Machine-learning estimates, not calculations

Compound  System  Functional  Migration barrier [eV]
polar orthorhombic HfO2  iodine hopping between interstitial positions, 1+ charge state  estimated r2SCAN  1.27